Estimates from a network trained on simulations (not first-principles results):

formula & symmetry & method & static dielectric constant κ \\
\hline
Al$_3$AgAs$_2$Te$_2$ & Cmm2 & ML-r2SCAN and r2SCAN+rVV10 & 10.0 \\
Ag2HfTeO6 & R3 & ML-PBE0 & 12.2 \\
SrV3O8 & C2/c & ML-r2SCAN+U and HSE06 & 11.7 \\
MgGa2NiO5 & Fm-3m & ML-r²SCAN & 10.0 \\